Surrogate-model predictions

Task: estimate the estimated HSE06 result for Cl on C's site next to Ti on Si's site in 3C-SiC (F-43m) (remark: shallow levels aren't counted).
Answer: (+/2+) thermodynamic transition level above the valence band edge 1.68 eV

Task: estimate the ML-estimated HSE06 result for As on N's site next to Fe on Al's site in wurtzite AlN (P63mc) (remark: shallow levels aren't counted).
Answer: (+/2+) thermodynamic transition level above the valence band edge 0.68 eV